Machine-learning estimates, not calculations

Fd-3m TiW(100) [bcc (100)] on I-4 Ni3P(100) | estimated r²SCAN+rVV10 | interface separation energy 5.12 J/m^2